ML estimates for possibly hypothetical materials:

ML-HSE predicts that Cu24VSb7Te48 in P1, no. 1 has a predicted VBM–CBM gap of 0.00 eV. ML-DD-RSH-CAM predicts that a Li substitutional on Ca (Li(Ca)) in calcium metagermanate (CaGeO3) in P-1, no. 2 (remark: further charges may be stable) has an ε(+/0) − Ev of 2.28 eV. ML-r²SCAN predicts that Mn2PtAu4 in C2/m, no. 12 has a predicted VBM–CBM gap of 0.00 eV. ML-r2SCAN+rVV10 gives Gd2CdSe4 in Fd-3m (temperature: 300) an average lattice thermal conductivity κL at 300 K without isotope scattering (Boltzmann transport equation, r2SCAN) of 3.18 W/m-K. ML-r²SCAN gives La3RhIn3Sn2 in P-62m, no. 189 a bulk modulus B of 67 GPa. ML-r2SCAN on a learned potential's paths predicts that migration of the Bi interstitial in SrRhBi3 in P4/nmm, no. 129 (path: the easiest) has an Em of 0.12 eV. ML-r²SCAN gives CdZnTe2 (001) contacted by NbCr2 an areal energy density of the interface of 0.95 J m-2. ML-r²SCAN predicts that a-Al2O3 covered by crystalline Nb3YN4, with 2 interfacial O atoms per nm² (remark: a learned potential made the glass) has a work per unit area to separate the interface without relaxation of 3.16 J m-2. ML-r2SCAN+U predicts that the (110) surface of C11H6O3 in C2/c has a VBM depth below vacuum of 5.78 eV. ML-r2SCAN+rVV10 predicts that Im-3m W(110) on P-3m1 Ag2BaS2(10-11), fit 3 (remark: this method failed a lab check) has a work of separation W_sep of 1.71 J m-2. ML-r2SCAN+rVV10 predicts that monolayer TiS3 on As(0001) has an energy per unit area to separate the interface into unrelaxed slabs of 0.32 J m-2. ML-r2SCAN+rVV10 with HSE06 band edges predicts that the Ta (100)/single-layer SnSe2 junction (remark: this method failed a lab check) has an electron injection barrier of 0.31 eV. ML-r2SCAN with HSE06 band edges gives a Ba-on-In antisite defect (Ba(In)) in BaInScF6 in P3m1, no. 156 (remark: further charges may be stable) an ε(0/-) − Ev of 3.67 eV. ML-r²SCAN gives a (1 3 0)-oriented CoIn2Al surface in Cmcm, no. 63 a work function of 4.20 eV. ML-RPBE gives a (1 0 0)-oriented CdBiN surface in P1, no. 1 a RPBE adsorption energy of O of 0.84 eV. ML-r2SCAN+rVV10 predicts that Nd(NH2SO3)3·2H2O in P-1 has a rigidity modulus of 16.5 GPa. ML-r²SCAN predicts that a dilute Ru solute in Rh in Fm-3m has a heat of solution with respect to the pure elemental solute of 0.11 eV. ML-r²SCAN gives Ba3Ni on amorphous HfO2 with 7 O/nm² between them (remark: a learned potential made the glass; this method failed a lab check) an effective workfunction Φ_eff of 3.38 eV. ML-r²SCAN gives a neutral Sc monovacancy (V(Sc)) in BaSc2S4 in Pnma, no. 62 (Sc-rich) an E_form of 8.66 eV. ML-r2SCAN+rVV10 predicts that a (1 0 4)-oriented RbAg6Te2 surface in P4/mmm, no. 123 has an E_surf of 0.56 J m-2. ML-HSE predicts that C10O17N3PbS2 in P-1, no. 2 has a predicted VBM–CBM gap of 2.17 eV. ML-r2SCAN with hybrid band edges predicts that 4H-SiC with an a-B0.6Nd0.4O0.91N0.39 overlayer (remark: a learned potential made the glass; this method failed a lab check; 4f levels left out) has a conduction band offset (CBO, the insulator relative to the semiconductor) of 1.13 eV. ML-HSE gives Rb2Tb2HfS6 in C2/m, no. 12 (remark: 4f levels left out) a predicted VBM–CBM gap of 3.01 eV. ML-r2SCAN, quasi-harmonic to first order gives SrLa2O4 in Pnma, no. 62 a r²SCAN orientation-averaged coefficient of linear thermal expansion at 300 K of 13.3 ppm/°C. ML-r2SCAN+U gives AlGeO3 in Pnma, no. 62 a hole eff. mass of 1.62 m_e. ML-r2SCAN+D3 gives melt-quenched amorphous Ga13As26Sb5S56 (at.%) (remark: a learned potential made the glass) a predicted Eg excluding tail states of 1.79 eV. ML-r2SCAN with HSE06 band edges predicts that Si (111) contacted by TiAl2, with interfacial Al (remark: this method failed a lab check) has an electron injection barrier of 0.45 eV. ML-r²SCAN gives SrMgCr2O8 in P-3m1, no. 164 a rigidity modulus of 28.1 GPa. ML-r2SCAN+rVV10 predicts that amorphous Al78N22 oxynitride with 35% N (remark: a learned potential made the glass) has a mass density ρm of 3.40 g cm⁻³. ML-r2SCAN+U predicts that Ba2CaSc3Co3Cu3O15 in P-1, no. 2 has a hole eff. mass of 3.15 m_e. ML-r2SCAN+U, with PBEsol+U's ε∞ gives CaSr3Mn4O12 in Im-3m, no. 229 a static dielectric constant of 103. ML-r²SCAN gives B2SbP in P-4m2 an effective mass of electrons of 0.31 m_e.